## Al₂₀BMo₃Ir₆ in P31m, no. 157
ML-DFT (PBEsol) results
phonon-limited resistivity at 300 K: 47 μΩ cm

## orthorhombic antiperovskite Sr₃SiO, substitutional magnesium on the strontium site
ML-DD-RSH-CAM results
remark: further charges may be stable
transition level above valence band (0/-1): 0.80 eV

## 36.1Al₂O₃–31.9Y₂O₃–31.9SiO₂ glass (mol%)
ML-HSE06 hybrid DFT results
remark: a learned potential made the glass
estimated gap with tail states: 5.44 eV

## Ti5V2S12 in C2
ML-r2SCAN+U results
mean electron effective mass: 1.43 m_e

## K₄CN₂ in Imma, no. 74
ML-r2SCAN meta-GGA results
phonon-limited resistivity at 300 K: 17.1 μΩ cm

## YAg–α-Ga₂O₃(0001) interface
ML-r2SCAN with HSE06 band edges results
remark: this method failed a lab check
electron barrier: -0.02 eV

## CuPt₄B₂ in P-3m1, no. 164
ML-r2SCAN meta-GGA results
plasma frequency: 5.92 eV

## (10-2)-oriented Bi₃Sr₃Ca₄KTe₃ surface in P2₁/m, no. 11
ML-r2SCAN+rVV10 results
ionization energy: 3.43 eV

## Tc₃Ba₂O₈ in C2/m, no. 12
ML-r2SCAN+U and HSE06 results
electronic permittivity: 4.73

## NiCoFe in Cmcm, no. 63
ML-r2SCAN meta-GGA results
shear modulus: 88 GPa

## BaS in Pnma, no. 62, substitutional nitrogen on the sulfur site
ML-r2SCAN+rVV10 with HSE06 band edges results
remark: further charges may be stable
transition level above valence band (0/-1): 1.86 eV

## Ti19AsS36 in P-3m1, (11-23) surface
ML-r2SCAN meta-GGA results
surface energy: 0.38 J/m2